Neural-network predictions for real and hypothetical materials (not simulated directly).

With ML-BEEF-vdW, on RPBE's structures, we obtain for the (0001) surface of TiLa6Ge6 in P6/mmm a BEEF-vdW oxygen adsorption energy E_ads of -2.65 eV.
With ML-r2SCAN+rVV10, we obtain for a (130)-oriented surface of Cu2Ge2Pd in Cmcm a WF of 4.67 eV.